ML estimates (not simulated directly)

SmTa26BC26 [P-3m1], (10-16) surface / an ML model of the study of adsorption in HSE06+D4 (starting from r2SCAN's structures) / adsorption energy of CO by HSE06+D4 -1.5 eV
Sc3NiSn2 [Pnma], (102) surface / an ML model of the study of adsorption in HSE06+D4 (starting from r2SCAN's structures) / adsorption energy of H by HSE06+D4 -1.4 eV
BiGa5P4(100) [I-4] / an ML model of the study of adsorption in HSE06+D4 (starting from r2SCAN+rVV10's structures) / adsorption energy of H by HSE06+D4 0.0 eV
MnMo4Ta5(104) [P4/mmm] / an ML model of the study of adsorption in HSE06+D4 (starting from r2SCAN's structures) / adsorption energy of H by HSE06+D4 -1.2 eV
Bi8Ni6Tl(10-11) [R-3] / an ML model of the study of adsorption in HSE06+D4 (starting from r2SCAN's structures) / adsorption energy of H by HSE06+D4 0.0 eV
Bi3Zr3Th3Hf6P8(001) [I4/mmm] / an ML model of the study of adsorption in HSE06+D4 (starting from r2SCAN's structures) / adsorption energy of S by HSE06+D4 -0.4 eV
MgZn2 [P63/mmc], (0001) surface / ML-RPBE / adsorption energy of HCOO by RPBE -2.2 eV
HP2 [C2/c], (20-1) surface / ML-BEEF-vdW, on RPBE's structures / adsorption energy of H by BEEF-vdW 0.9 eV